A fitted model's guesses for materials that may not exist

Crystal; Theory; Remark; Work of separation [J/m²]
P63/mmc Dy(10-10)/Fm-3m CaF2(111); ML-r²SCAN+rVV10; this method failed a lab check; 0.7
Im-3m Ta(110)/Pbcn MgTe2O5(001); ML-r²SCAN+rVV10; this method failed a lab check; 4.4
I41md NbAs(101)/Fm-3m Li2Te(110); ML-r²SCAN+rVV10; this method failed a lab check; 1.0
P42/mnm MoO2(100)/R-3m As(0001); ML-r²SCAN+rVV10; this method failed a lab check; 0.3
Im-3m Na(110)/P21/c Co2Al9(001); ML-r²SCAN+rVV10; this method failed a lab check; 1.2
Pm-3m HoMg(110)/R-3m Bi2Te2Se(0001); ML-r²SCAN+rVV10; this method failed a lab check; 1.6
Fd-3m Co3O4(100)/Fm-3m NaCl(100); ML-r²SCAN+rVV10; this method failed a lab check; 0.8
Fm-3m Pt(110)/Fm-3m TaN(100); ML-r²SCAN+rVV10; this method failed a lab check; 4.0
Pnma YScO3(100)/Pm-3m K3AuO(110); ML-r²SCAN+rVV10; this method failed a lab check; 0.8
Fm-3m LiF(100)/P213 RuSi(100); ML-r²SCAN+rVV10; this method failed a lab check; 0.5
Pbca HfO2(010) on R-3m RbHoS2(0001); ML-r²SCAN+rVV10; this method failed a lab check; 0.2
P4/nmm CaHCl(001)/P41212 SiO2(001); ML-r²SCAN+rVV10; this method failed a lab check; 1.1
Im-3m Mo(100)/Pm-3m NdZn(110); ML-r²SCAN+rVV10; this method failed a lab check; 3.3
Pm-3m YB6(111)/Fm-3m ErAs(100); ML-r²SCAN+rVV10; this method failed a lab check; 1.0
Fd-3m LaNi2(100)/Fm-3m Li2O(111); ML-r²SCAN+rVV10; this method failed a lab check; 0.8
R-3m LaSb5O12(10-11)/P63/mmc MoSe2(0001); ML-r²SCAN+rVV10; this method failed a lab check; 0.3
P4/nmm WO3(001) on I-42d AgGaS2(110); ML-r²SCAN+rVV10; this method failed a lab check; 0.4
Pm-3m KTaO3(110)/I4/mmm Sr2TiO4(001); ML-r²SCAN+rVV10; this method failed a lab check; 0.6
F-43m VFeSb(100)/I-42m Cu2CdGeSe4(001); ML-r²SCAN+rVV10; this method failed a lab check; 1.9
I-42d AgAlTe2(101)/P4/nmm SnO(001); ML-r²SCAN+rVV10; this method failed a lab check; 0.2
Cmcm LaRh(010)/Fm-3m Al(111); ML-r²SCAN+rVV10; this method failed a lab check; 2.1
P6/mmm YB2(11-20)/Pnma Ca3AsN(110); ML-r²SCAN+rVV10; this method failed a lab check; 1.6
Fd-3m La2Zr2O7(110)/Imma Zn2SnO4(101) [spinel (111)]; ML-r²SCAN+rVV10; this method failed a lab check; 1.5
I41/amd ZrSiO4(110)/P63/mmc CaAgP(10-10); ML-r²SCAN+rVV10; this method failed a lab check; 0.6